Machine-learning estimates:

When the a-Ti0.9Al0.1O1.95–ML WS2 interface is calculated with ML-r2SCAN with hybrid band edges (remark: a learned potential made the glass; this method failed a lab check), the conduction band offset (insulator relative to the semiconductor) is 0.06 eV.
When YMgPd2 intermetallic (space group P4/mmm) is calculated with ML-r²SCAN, the estimated band gap is 0.00 eV.
When FrV2SbO8 (space group P-3) (temp. 300 K) is calculated with ML-r²SCAN, the phonon thermal conductivity of the isotopically pure crystal is 1.38 W/m·K.
When Fe2Ni3Be intermetallic (space group P63/mmc) is calculated with ML-r²SCAN, the bulk modulus K is 193 GPa.